Estimated by a model fitted to DFT

rutile TiO2, Al_Ti-Si_Ti pair | ML-HSE06 | energy released by the reaction Al_Ti(0) + Si_Ti(+1) → Al_Ti–Si_Ti(+1) 0.37 eV
2H-WSe2, first-neighbour pair formed by the V_W defect and the F-on-Se substitution | surrogate HSE06 | E_B (neutral) 2.29 eV
bulk hexagonal BN, Ba on B's site next to C on N's site | ML-estimated HSE06 | binding energy for Ba_B(-1) + C_N(0) → Ba_B–C_N(-1) 0.69 eV
wurtzite AlN (space group P63mc), Cl on N's site next to Ga on Al's site | surrogate HSE06 | binding energy (positive if they attract) (between neutral defects) 0.67 eV
wurtzite ZnO (space group P63mc), F replacing an O atom next to interstitial Cr | surrogate HSE06 | binding energy (positive if they attract) (between neutral defects) 0.1 eV
tetragonal SrTiO3, Ag on Ti's site next to a vacancy of O | estimated HSE06 | binding energy for all-neutral constituents 5.54 eV
polar orthorhombic HfO2 (space group Pca21), Sn occupying one Hf site and Y on the Hf sublattice on neighbouring sites | ML-predicted HSE06 | energy released by the reaction Sn_Hf(0) + Y_Hf(-1) → Sn_Hf–Y_Hf(-1) 0.07 eV
monoclinic ZrO2, extra N atom between lattice sites paired with Nb at a site normally held by Zr at nearest-neighbour distance | ML-estimated HSE06 | binding energy at E_F = the host's own trapped hole's level 0.03 eV
germanium, substitutional Zn on the Ge site and interstitial Be side by side | ML-estimated HSE06 | charge-neutral pair binding energy 2.35 eV
quartz (SiO2) (space group P3221), complex of an O_Si substitution and Sb on the Si site | ML-estimated HSE06 | energy released by the reaction O_Si(0) + Sb_Si(+1) → O_Si–Sb_Si(+1) 0.89 eV
4H-SiC, P occupying one Si site adjacent to Bi at a site normally held by C | ML-HSE06 | neutral complex dissociation energy 1.94 eV
alpha-Al2O3, Sc on Al's site next to interstitial C | ML-HSE06 | binding energy with the Fermi level at the conduction band's bottom 0.67 eV
2H-MoS2, In in place of one Mo atom next to a C atom at an interstitial site | ML-estimated HSE06 | association energy for In_Mo(-2) + C_i(+1) → In_Mo–C_i(-1) 1.38 eV
hexagonal La2O3 (space group P-3m1), nearest-neighbor pair of a missing La atom and Mo substituting for La | estimated HSE06 | energy released by the reaction Mo_La(+3) + v_La(-1) → Mo_La–v_La(+2) 0.81 eV
zinc-blende GaAs, interstitial F adjacent to one Si atom in place of a host Ga atom | ML-HSE06 | defect-pair binding energy for Si_Ga(+1) + F_i(-1) → Si_Ga–F_i(0) 0.49 eV
wurtzite GaN (space group P63mc), complex of a vacancy on the gallium site and a nickel atom at an interstitial site | ML-estimated HSE06 | binding energy for E_F pinned at mid-gap 3.85 eV
bixbyite Y2O3, nearest-neighbor pair of a Fe interstitial and a Cu_i interstitial | ML-predicted HSE06 | fixed-charge binding energy (q = -1) 0.51 eV
beta-Si3N4, barium replacing a silicon atom next to magnesium at a silicon site | ML-predicted HSE06 | reaction energy gain for Ba_Si(0) + Mg_Si(-1) → Ba_Si–Mg_Si(-1) 1.37 eV
fluorite CaF2, Ge_Ca substitutional defect directly beside a single In atom replacing Ca | surrogate HSE06 | binding energy of the -1 complex 1.25 eV
β-Ga2O3, B on Ga's site next to Fe on Ga's site | ML-predicted HSE06 | binding energy (positive if they attract) (B_Ga(0) + Fe_Ga(-1) → B_Ga–Fe_Ga(-1)) 0.18 eV
bixbyite In2O3 (space group Ia-3), extra, interstitial N atom beside Y in place of one In atom | surrogate HSE06 | binding energy at E_F = the host's own trapped hole's level -0.04 eV
zinc-blende InP, complex of an interstitial Cu atom and one Nb atom in place of a host In atom at nearest-neighbour separation | estimated HSE06 | binding energy when E_F lies at the conduction band's bottom 0.34 eV
zinc-blende ZnTe, interstitial Ni and the O-on-Te substitution side by side | ML-estimated HSE06 | fixed-charge binding energy (q = 0) 0.34 eV
zinc-blende ZnS (space group F-43m), 1NN complex of the Na_Zn substitutional defect with Ag at a site normally held by Zn | ML-estimated HSE06 | pair binding energy (Ag_Zn(-1) + Na_Zn(-1) → Ag_Zn–Na_Zn(-2)) -0.4 eV